Estimates, from a fitted model

Columns: ML-estimated high-frequency dielectric constant; ML-estimated bulk modulus B [gigapascals]
Al2Te4O11, 3.99 45.0
LaAgSe2, 8.0 56
mercuric hydride, 4.96 14.6
Ba2Ca(BrO)2, 3.50 44.2
Eu2SbF11, 2.10 43.4
Sm5ZnB9O22, 3.20 147
ZnPd3Cl8, 4.32 21.1
Mn2.55In0.45O4, 5.2 170
Eu3Ga8Zn6As2P12, 10.6 70
Ba2Y2SiO7, 3.55 117
CaHoSnH3O6, 3.36 97
Cd2Pt3O8, 6.0 160
Ag6PdS2I4, 6.4 31.9
Al0.87In0.13N, 4.40 188
PtCu3S4, 10.7 91
NaGa5S8, 4.97 38.3